Rough figures, taken from calculations and perturbed at random.

Based on approximate HSE06, the (0/-) level relative to the valence band maximum for the W$_\text{Hf}$-F$_\text{O}$ complex in ordered Hf$_{0.5}$Zr$_{0.5}$O$_2$ (Pc, No. 7, long-range-ordered alloy) is estimated at about 4.5 eV.
Entry for Al on C's site next to interstitial H in C (Fd-3m): approximate HSE06 (0/-) level relative to the valence band maximum = 4.61 eV.
The (-/2-) level relative to the valence band maximum that approximate r²SCAN assigns to the Vac$_\text{O}$-Si$_\text{Al}$ complex in corundum (aluminum oxide) (remark: Si_Al–v_O can rearrange into a lower defect) is 6.32 eV.
System: Mg$_\text{B}$ in h-boron nitride; functional: approximate PBE0; (0/-) level relative to the valence band maximum: 2.61 eV.
For the (0/-) level relative to the valence band maximum of C on O's site next to Si on Ga's site in β-Ga2O3 (C2/m), approximate HSE06 yields 3.84 eV.
With approximate r²SCAN, the (0/2-) level relative to the valence band maximum for C on N's site next to interstitial H in BN (F-43m) is 5.22 eV.
With exchange and correlation described by approximate HSE06, the (7+/5+) level relative to the valence band maximum for the N$_\text{O}$-C$_\text{O}$ complex in monoclinic hafnia (remark: C_O–N_O(+7) may not be converged; the host may rearrange around C_O–N_O(+5); a level of C_O–N_O may be missing) is about 0.15 eV.
Entry for Y on Hf's site next to interstitial Cu in monoclinic HfO2 (P21/c): approximate PBE0 (+/0) level relative to the valence band maximum = 3.20 eV.
